Estimates only: a machine-learned model predicted what each named method would give, and no value below is a calculation or measurement. Some random noise has been added.

The ML-estimated r2SCAN number for the dopant segregation energy (best interface site relative to the semiconductor interior, negative if the interface is preferred) of the RuO2 (rutile type)/Si(001) heterointerface hosting N at a site normally held by Si (remark: an idealized interface) is -2.92 eV.
At the ML-estimated HSE06 level, the binding energy of the complex (neutral pair from neutral constituents, isolated defects minus complex) for a nearest-neighbor B$_\text{i}$–C$_\text{Ge}$ pair in zinc-blende Si$_{0.5}$Ge$_{0.5}$ (long-range-ordered alloy) is 2.5 eV.
Property: pairing energy for neutral pair from neutral constituents (energy released on pairing); system: a defect pair of a vanadium interstitial and a Cl substitutional on O in θ-Al2O3; ML-estimated HSE06 value: -0.98 eV.
With exchange and correlation described by ML-estimated HSE06, the E_bind (> 0 is attractive) for neutral pair from neutral constituents for an arsenic substitutional on oxygen neighboring a tellurium substitutional on oxygen in tetragonal stannous oxide is -0.1 eV.
As for interstitial Fe complexed with a Cr-for-Si substitution in zinc blende SiGe (#216, atomically ordered alloy), the binding energy (positive if they attract) (between neutral defects) with ML-estimated HSE06 comes out at 2.14 eV.
Our ML-estimated HSE06 estimate of the binding energy (positive if they attract) (between neutral defects) for the complex formed by a vanadium substitutional on silicon and a fluorine substitutional on silicon in zinc-blende SiGe (chemically ordered alloy) is about 0.7 eV.
Density functional theory with ML-estimated HSE06 puts the binding energy of the complex (neutral pair from neutral constituents, energy cost of separating the pair) for substitutional C neighboring a B interstitial defect in germanium (Ge) at 2.26 eV.
ML-estimated r2SCAN predicts the relaxed separation work (lower of the values for leaving the impurity on the film or on the substrate) for the Bi(0001)/CuAl2-structured Ta2Si(101) stack with Al impurities at 3.3e14 cm⁻² between the layers (remark: not checked against measurements) to be 1.0 J/m².
Density functional theory with ML-estimated r2SCAN puts the segregation energy (negative when the best interface site is more stable than a site inside the semiconductor) for substitutional Be at an interface site in the TaSi2/Ge(110) stack (remark: an idealized interface) at -0.7 eV.
Next is Ni on Ge's site next to interstitial Co in rutile GeO2 (P42/mnm), where ML-estimated HSE06 puts the binding energy for neutral defects (energy released on pairing) at 3.5 eV.
Our ML-estimated r2SCAN estimate of the relaxed work of adhesion for In(101) in contact with TaN(110) (rock salt type) across an interface containing C at 3/4 monolayer coverage (remark: not checked against measurements) is 1.6 J/m².
Entry for Au(001) bonded to rhombohedral MoB2-structured MoB2(10-14) with N impurities at 8.6e14 cm⁻² in between (remark: not checked against measurements): ML-estimated r2SCAN work of separation (relaxed, with the impurity staying on whichever surface gives the lower energy) = about 0.7 J/m².
The Eb (neutral pair from neutral constituents, isolated defects minus complex) obtained with ML-estimated HSE06 for the complex formed by an interstitial chlorine atom and a vacancy on the fluorine sublattice in cubic CaF₂ is 7.73 eV.
We report the ML-estimated HSE06 binding energy (positive if they attract) (between neutral defects) for P on O's site next to interstitial H in rutile GeO2 (P42/mnm) as 2.31 eV.
As for Ge substituting for Si at the junction of HfTiO4 and Si(001) (remark: an idealized interface; a learned potential made the glass), the interface segregation energy with ML-estimated r2SCAN comes out at 0.3 eV.
Density functional theory with ML-estimated HSE06 puts the interstitial trapping energy (energy before capture minus energy after, neutral charge states throughout) for the complex formed when the Cu_i defect joins a complex of one vacancy and four Ga on adjoining lattice sites in diamond-cubic germanium (Fd-3m, No. 227) at 2.47 eV.
As for Se on a host lattice site at the interface between Ti2Pd3 and SiGe(110) (remark: an idealized interface), the interfacial segregation energy with ML-estimated r2SCAN comes out at about -2.4 eV.
